ML estimates (not first-principles results)

Sr-terminated orthorhombic perovskite-type SrHfO3(010)/Os(0001) interface by ML-r2SCAN+rVV10 with HSE06 band edges => φBn 2.7 eV
Tm12SiGe2S3 (Pnma) by ML-DFT (r2SCAN) => formation energy from the elements -1.1 eV per atom
Ca-terminated orthorhombic perovskite-type CaTiO3(010)/Cu(001) interface by ML-r2SCAN+rVV10 with HSE06 band edges => φBn 1.0 eV
amorphous Al60Zr40 oxynitride with 24% N by ML-r2SCAN+rVV10 (remark: a learned potential made the glass) => ρ 4.3 g/cc
Ba3Li3Ca6F5 (Fd-3m) by ML-r2SCAN+rVV10 => shear modulus of elasticity 11 GPa
Al11O15N (P1), N on O's site by ML-r2SCAN with HSE06 band edges (remark: further charges may be stable) => (-/0) CTL above the VBM 1.5 eV
Ba3MnPa2O9 (Pm) by ML-r2SCAN+U => mh* 6 m0
AgPTeO5 (P-1) by ML-DFT (r2SCAN) (remark: without LO-TO splitting) => ω_max(Γ) 1105 cm⁻¹